Surrogate-model predictions

At the estimated r2SCAN+rVV10 level, P6/mmm NbAu2(11-20) on Fm-3m BaTe(100) (remark: this method failed a lab check: work of separation) shows a work of separation per unit area of 1.15 J/m². According to estimated r2SCAN+rVV10, hexagonal Dy(0001) on a rhombohedral La4Ti3O12(01-12) substrate (remark: this method failed a lab check: work of separation) has a work of separation per unit area of 2.02 J/m². At the estimated r2SCAN+rVV10 level, body-centered cubic W(110) on a tetragonal AgAlS2(103) substrate (remark: this method failed a lab check: work of separation) shows a work of separation per unit area of 2.39 J/m². According to estimated r2SCAN+rVV10, orthorhombic FeAl3Si2(001) on a tetragonal TiAlN2(110) [rock salt (100)] substrate has a work of separation per unit area of 2.29 J/m². According to estimated r2SCAN+rVV10, P21/c TaON(100) on F-43m BeS(110) has a work of separation per unit area of 1.58 J/m². At the estimated r2SCAN+rVV10 level, hexagonal Ru(0001) on a trigonal Ta2C(10-10) substrate shows a work of separation per unit area of 5.92 J/m². According to estimated r2SCAN+rVV10, Pb(001) on Cu2O(111) (cuprite structure) (remark: this method failed a lab check: a work of adhesion's change between two substrates) has an interface separation energy of 1.11 J/m². At the estimated r2SCAN+rVV10 level, monoclinic MnPS3(001) on a cubic ZnS(110) substrate shows a work of separation per unit area of 0.2 J/m². According to estimated r2SCAN+rVV10, MgCu2-type ScNi2(100) on a hexagonal YB2(10-11) substrate has a work of separation per unit area of 3.43 J/m². According to estimated r2SCAN+rVV10, tetragonal MnGa(001) on a face-centered cubic Al(100) substrate has a work of separation per unit area of 4.17 J/m². According to estimated r2SCAN+rVV10, orthorhombic perovskite SrNbO3(010) on a hexagonal PtSn(10-10) substrate has a work of separation per unit area of 1.54 J/m². At the estimated r2SCAN+rVV10 level, orthorhombic Pd2B(010) on an orthorhombic Cu2ZnSiS4(110) substrate (remark: this method failed a lab check: work of separation) shows a work of separation per unit area of 1.03 J/m². At the estimated r2SCAN+rVV10 level, orthorhombic CoGe2(110) on a tetragonal Cs2HgO2(110) substrate (remark: this method failed a lab check: work of separation) shows a work of separation per unit area of 0.96 J/m². At the estimated r2SCAN+rVV10 level, cubic ZnTe(110) on an orthorhombic NiFe2O4(100) [spinel (110)] substrate shows a work of separation per unit area of 1.17 J/m². At the estimated r2SCAN+rVV10 level, CuAu-I-type MnPt(110) on a cubic Ta3Al2C(110) substrate shows a work of separation per unit area of 3.67 J/m². At the estimated r2SCAN+rVV10 level, orthorhombic V6Si5(010) on a cubic YMg(100) substrate shows a work of separation per unit area of 3.11 J/m². According to estimated r2SCAN+rVV10, rhombohedral Al2O3(0001) on a trigonal SrMg2Bi2(0001) substrate has a work of separation per unit area of 2.04 J/m². According to estimated r2SCAN+rVV10, orthorhombic Y4C5(100) on a trigonal CaO2H2(0001) substrate (remark: this method failed a lab check: work of separation) has a work of separation per unit area of 0.97 J/m². According to estimated r2SCAN+rVV10, B32 LiGa(110) on an orthorhombic RuSb2(110) substrate (remark: this method failed a lab check: work of separation) has a work of separation per unit area of 1.24 J/m². According to estimated r2SCAN+rVV10, tetragonal LaOF(101) on a cubic Ge(111) substrate has a work of separation per unit area of 1.16 J/m². At the estimated r2SCAN+rVV10 level, orthorhombic Bi2TeO6(010) on a cubic CaO(100) substrate shows a work of separation per unit area of 1.06 J/m². At the estimated r2SCAN+rVV10 level, cubic Nb3Al2C(100) on a tetragonal NbP(001) substrate shows a work of separation per unit area of 4.12 J/m². At the estimated r2SCAN+rVV10 level, Be(0001) on a MoSi-ended Mo3Si(001) (A15 structure) substrate (remark: this method has passed no lab check, and failed one on pairs that react) shows an interface separation energy of 3.27 J/m². At the estimated r2SCAN+rVV10 level, tetragonal CoSn2(100) on a hexagonal WS2(0001) substrate (remark: this method failed a lab check: work of separation) shows a work of separation per unit area of 0.42 J/m². At the estimated r2SCAN+rVV10 level, P21/m PbTi3O7(001) on R-3m RbTmO2(10-14) shows a work of separation per unit area of 1.61 J/m². According to estimated r2SCAN+rVV10, α-Ge3N4(10-10) on a cubic InAs(110) substrate has a work of separation per unit area of 1.22 J/m². According to estimated r2SCAN+rVV10, cubic BeSe(110) on an orthorhombic InPO4(011) substrate has a work of separation per unit area of 1.27 J/m². At the estimated r2SCAN+rVV10 level, hexagonal YB2(10-10) on a trigonal BaMg2Bi2(0001) substrate (remark: this method failed a lab check: work of separation) shows a work of separation per unit area of 2.08 J/m². At the estimated r2SCAN+rVV10 level, tetragonal Mo5Si3(101) on a tetragonal MnF2(100) substrate (remark: this method failed a lab check: work of separation) shows a work of separation per unit area of 1.25 J/m². According to estimated r2SCAN+rVV10, I4/mcm Ta2B(101) on Fm-3m NaF(100) (remark: this method failed a lab check: work of separation) has a work of separation per unit area of 0.74 J/m². At the estimated r2SCAN+rVV10 level, Sc(0001) on a ZrO2(111) (baddeleyite structure) substrate (remark: this method failed a lab check: a work of adhesion's change between two substrates) shows an interface separation energy of 2.22 J/m². At the estimated r2SCAN+rVV10 level, P2/c ScTaO4(110) on R-3c IrF3(10-14) shows a work of separation per unit area of 2.77 J/m².